Estimates for ideal, clean interfaces

estimated r²SCAN+rVV10 run on Mo3Ge(100)/Rb2CaH4(001) interface (remark: this method failed a lab check: work of separation) finished: interface separation energy = 0.89 J/m2
estimated r²SCAN+rVV10 run on F-43m ZnSe(100) on P4/mbm KAlF4(001) finished: interface separation energy = 0.2 J/m2
estimated r²SCAN+rVV10 run on Ac(110)/Pd3Sn(111) interface finished: interface separation energy = 2.47 J/m2
estimated r²SCAN+rVV10 run on PtTe(0001)/Nb2B3(111) interface finished: interface separation energy = 1.31 J/m2
estimated r²SCAN+rVV10 run on I4/mcm CuAl2(110) on F-43m TaRuSb(110) (remark: this method failed a lab check: work of separation) finished: interface separation energy = 2.79 J/m2
estimated r²SCAN+rVV10 run on P63mc MoN(10-10) on I-4 ZnAl2Se4(001) (remark: this method failed a lab check: work of separation) finished: interface separation energy = 0.97 J/m2
estimated r²SCAN+rVV10 run on KO(110)/CsS(011) interface finished: interface separation energy = 0.34 J/m2
estimated r²SCAN+rVV10 run on TiO2(101) (anatase type)/Ti(0001) interface (remark: this method failed a lab check: a work of adhesion's change between two substrates) finished: work of interfacial separation per unit area = 3.26 J/m2